Estimates, from a fitted model

# ML-estimated fundamental band gap [eV]; ML-estimated melting temperature [kelvin]; ML-estimated static dielectric constant; ML-estimated thermal conductivity [W/(m K)]; ML-estimated ΔH_f [eV/atom]
Mg0.94Mn0.06As4O6Cl10 (P-1) is 3.6 404 4.72 1.6 -1.16
Cs2AgH2I is 3.8 671 7.4 0.63 -0.69
Cs0.95K0.05CeS2 is 2.6 1817 11.3 1.2 -2.14
Cs2HgGe3Se8 is 2.2 881 10.2 0.46 -0.64
CuC2F6 is 4.1 347 3.33 1.5 -1.56
Cs0.9Rb0.1GeCl3 is 3.6 543 10.7 0.49 -1.53
HgH3N5O11 is 3.2 374 5.6 1.2 -0.31
CsScS2 is 3.2 1730 13.0 1.8 -2.01
K2Bi4O7 is 2.7 1041 17.2 1.6 -1.41
Cd0.2Mg0.8Te is 2.8 1330 8.0 2.5 -0.94
Fe2.57Al0.044V0.176O4 is 2.0 1706 22.4 7.0 -1.79
Ca3FeS3.9Se0.1Cl is 1.6 1408 11.9 1.5 -1.90
La5Si(CdS3)4 is 2.8 1472 17.4 0.9 -1.72
CaTi2K2O6 is 3.8 1527 16.6 2.3 -3.04
SnPSe is 0.9 906 23.2 1.9 -0.28
K3SeH is 3.5 899 8.2 1.6 -0.92
Cd2SnGeP4 is 1.4 1071 13.0 6.2 -0.18
CaCeO0.75S2.25 is 2.3 1639 16.9 2.3 -2.58
Rb6W11O36 is 3.3 1326 33.8 2.4 -2.26
Nb0.05Sb1.95O3 is 3.0 968 18.0 2.0 -1.49
NdTaS4 (C2/c) is 1.4 1638 20.8 1.3 -1.64
LiMgLaTe3 is 2.0 1323 16.1 1.1 -1.37
In2CdSe2S2 is 1.9 1282 11.0 2.4 -0.73
Zn2Ge2Sb3As0.05P0.95 is 0.79 872 16.4 3.6 -0.13